# Surrogate-model predictions for known or invented materials

ML-DFT (r2SCAN) run on 6H-perovskite Ba3ZnSb2O9 (remark: without LO-TO splitting) finished: maximum zone-center phonon frequency (no LO-TO splitting) = 754 1/cm
ML-r2SCAN+rVV10 run on In4Ga3Bi9Se16 [P63mc] (remark: without LO-TO splitting) finished: maximum zone-center phonon frequency (no LO-TO splitting) = 241 1/cm
ML-DFT (r2SCAN) run on Eu2Ge3Pd3 [No. 70] (remark: without LO-TO splitting) finished: maximum zone-center phonon frequency (no LO-TO splitting) = 245 1/cm
ML-DFT (r2SCAN) run on Sb2O5 [No. 161] (remark: without LO-TO splitting) finished: maximum zone-center phonon frequency (no LO-TO splitting) = 880 1/cm
ML-DFT (r2SCAN) run on Ca2B3O4F3 [P212121] (remark: without LO-TO splitting) finished: maximum zone-center phonon frequency (no LO-TO splitting) = 1530 1/cm
ML-r2SCAN+rVV10 run on Hf2SnP [R3m] (remark: without LO-TO splitting) finished: maximum zone-center phonon frequency (no LO-TO splitting) = 365 1/cm
ML-r2SCAN+U run on AgYO2 [No. 39] (remark: without LO-TO splitting) finished: maximum zone-center phonon frequency (no LO-TO splitting) = 587 1/cm
ML-hybrid DFT (HSE06) run on SrLaZrTaO4N2 [No. 7] (remark: without LO-TO splitting) finished: maximum zone-center phonon frequency (no LO-TO splitting) = 901 1/cm
ML-r2SCAN+rVV10 run on P4Te3Se3 [Cm] (remark: without LO-TO splitting) finished: maximum zone-center phonon frequency (no LO-TO splitting) = 393 1/cm
ML-r2SCAN+rVV10 run on MgGeSb2 [No. 122] (remark: without LO-TO splitting) finished: maximum zone-center phonon frequency (no LO-TO splitting) = 267 1/cm
ML-r2SCANh run on BaAg2O2 [No. 164] (remark: without LO-TO splitting) finished: maximum zone-center phonon frequency (no LO-TO splitting) = 421 1/cm
ML-DFT (r2SCAN) run on BaGaSnH [No. 156] (remark: without LO-TO splitting) finished: maximum zone-center phonon frequency (no LO-TO splitting) = 1247 1/cm
ML-r2SCAN+rVV10 run on FrCs3Ge4H12 [No. 69] (remark: without LO-TO splitting) finished: maximum zone-center phonon frequency (no LO-TO splitting) = 2125 1/cm
ML-DFT (r2SCAN) run on LiCaI5 [No. 62] (remark: without LO-TO splitting) finished: maximum zone-center phonon frequency (no LO-TO splitting) = 254 1/cm
ML-r2SCAN+rVV10 run on Li3SrGaSe4 [No. 29] (remark: without LO-TO splitting) finished: maximum zone-center phonon frequency (no LO-TO splitting) = 383 1/cm
ML-DFT (r2SCAN) run on RbCr5S8 [No. 12] (remark: without LO-TO splitting) finished: maximum zone-center phonon frequency (no LO-TO splitting) = 380 1/cm